compound & space group & case & method & remark & result \\
\hline
Na2USiO6 & P-1 & - & ML-DFT (r2SCAN) & - & magnon bandwidth 7.1 meV \\
Ni6GaTe2 & I4mm & - & ML-DFT (r2SCAN) & - & R(633 nm) 64.3 % \\
VPSe2S2 & P63/m & - & ML-r2SCAN+rVV10 & - & maximum spin moment within an atomic sphere 1.52 μB \\
Zn2SiTe4 & Pnma & In on Zn's site & ML-r2SCAN with HSE06 band edges & further charges may be stable & (0/+) charge transition level below the CBM 0.50 eV \\
La2Ag2SeS3 & Cm & at 300 K & ML-DFT (r2SCAN) & - & CV 1.60 MJ/(m³ K) \\
MnAl7Nb8O31F & Pm & - & ML-r2SCAN+rVV10 and r2SCAN & - & combined IR intensity of all vibrational modes 40306 km/mol \\
Ca3ZrCo3Pd4Sn4 & R3m & - & ML-DFT (r2SCAN) & - & crystallographic density Dx 7.28 g/cm^3 \\
Sr3NiSiS7 & P1 & - & ML-DFT (r2SCAN) & - & rate of change of the band gap with pressure -33 meV/GPa \\